Calculated results with some random noise added

approximate HSE06 gives Ca on Hf's site next to Ta on Hf's site in monoclinic HfO2 (P21/c) (remark: the host may rearrange around Ca_Hf–Ta_Hf(+1); the host may rearrange around Ca_Hf(0)) a complex binding energy for Ca_Hf⁰ + Ta_Hf⁺¹ ⇌ (Ca_Hf–Ta_Hf)⁺¹ (isolated defects minus complex) of 0.04 eV.

approximate HSE06 gives a N atom occupying a P lattice site adjacent to a P vacancy in zinc-blende indium phosphide (F-43m, cubic) a complex binding energy for N_P⁰ + V_P⁺³ ⇌ (N_P–V_P)⁺³ (isolated defects minus complex) of 0.03 eV.